Estimates, from a fitted model

Columns: ML-estimated fundamental band gap [eV]; ML-estimated melting point T_m [K]; ML-estimated Debye temperature [K]; ML-estimated bulk modulus [gigapascals]; ML-estimated static dielectric constant
NaCd4P3O12 = 4.75, 1463, 406, 90, 10.7
Na$_{4}$Mg(SbO$_{3}$)$_{2}$ [C2, no. 5] = 3.63, 1061, 338, 44, 9.0
NaYSnS4 = 2.43, 1190, 240, 38, 11.2
Ti0.95Hf0.05GeO3 = 2.22, 1166, 374, 40, 36.3
Li0.4Ag1.6CdI4 = 2.81, 646, 101, 15, 7.1
GdNi$_{0.8}$SbRu$_{0.2}$ [F$\bar{4}$3m, no. 216] = 0.36, 1672, 272, 90, 21.0
Rb$_{2}$Ta$_{2}$H$_{2}$O$_{5}$ [C2/c, no. 15] = 3.07, 1228, 293, 57, 9.2
Al$_{0.1}$Ga$_{1.9}$O$_{3}$ = 5.06, 1885, 565, 190, 11.2